Properties predicted by machine learning for materials that may not exist:

| compound | functional | remark | estimated E_Tauc [eV] |
|---|---|---|---|
| amorphous Si58Ge23B13Ba6 oxide | ML-r2SCAN with HSE06's shift | a learned potential made the glass; this method failed a lab check | 5.93 |